# Surrogate-model predictions for possibly hypothetical materials (not first-principles results)

Bi2NbTi5 [I4/mmm, #139] was studied in ML-DFT (r2SCAN), where its R(550 nm) equals 53.7 %.
Within ML-DFT (r2SCAN), Ge3In7 [I4/mmm, #139] is found to have a R(550 nm) of 82.2 %.
Within ML-r2SCAN+rVV10, Cd2MnN2 [C2/m, #12] is found to have a R(550 nm) of 34.6 %.
Within ML-DFT (r2SCAN), La2MgPt3V4 [P-4m2, #115] is found to have a R(550 nm) of 53.9 %.
Within ML-DFT (r2SCAN), Ge5Os [C2/m, #12] is found to have a R(550 nm) of 48.6 %.
Ta5Mo4Ni [R-3m] was studied in ML-DFT (r2SCAN), where its R(550 nm) equals 58.4 %.
CoRuV [P63/mmc, #194] was studied in ML-DFT (r2SCAN), where its R(550 nm) equals 66.8 %.
Ga3La24Pt3Sr2 [C2, #5] was studied in ML-DFT (r2SCAN), where its R(550 nm) equals 65.1 %.
Within ML-DFT (r2SCAN), Zr2TiSnC2 [P-1] is found to have a R(550 nm) of 47.0 %.
Within ML-r2SCAN+rVV10, SbSn2Te3Y6 [P-6, #174] is found to have a R(550 nm) of 36.7 %.
Hf5Zn2C4O [Pmn21] was studied in ML-DFT (r2SCAN), where its R(550 nm) equals 40.0 %.
Within ML-DFT (r2SCAN), NNi2SiY [Cmcm, #63] is found to have a R(550 nm) of 47.0 %.
Within ML-DFT (r2SCAN), GeLa3Sc6Si2Zn5 [Immm, #71] is found to have a R(550 nm) of 52.1 %.
GeSnZn [P63/mmc, #194] was studied in ML-DFT (r2SCAN), where its R(550 nm) equals 74.9 %.
La2PtSi10 [I4/mmm] was studied in ML-DFT (r2SCAN), where its R(550 nm) equals 56.3 %.
Ca5Rh4 [C2/m, #12] was studied in ML-DFT (r2SCAN), where its R(550 nm) equals 47.6 %.
BaCaSr6 [Pm-3, #200] was studied in ML-DFT (r2SCAN), where its R(550 nm) equals 71.9 %.
Co2AgIr3Pt3 [P-6m2] was studied in ML-DFT (r2SCAN), where its R(550 nm) equals 69.3 %.
CoOs3Ti8 [P4/mmm, #123] was studied in ML-DFT (r2SCAN), where its R(550 nm) equals 56.2 %.
Within ML-DFT (r2SCAN), Ba4Ca2Mg3Zn3N3 [Pm-3m] is found to have a R(550 nm) of 33.8 %.
Within ML-DFT (r2SCAN), Ni2Au5In4 [P2/m] is found to have a R(550 nm) of 65.3 %.
Ba2AgAl3Sn4 [P-4m2] was studied in ML-DFT (r2SCAN), where its R(550 nm) equals 56.5 %.
CoCr4V5 [P4/mmm, #123] was studied in ML-DFT (r2SCAN), where its R(550 nm) equals 55.6 %.
Within ML-DFT (r2SCAN), Au2PdPt [P4/mmm, #123] is found to have a R(550 nm) of 61.3 %.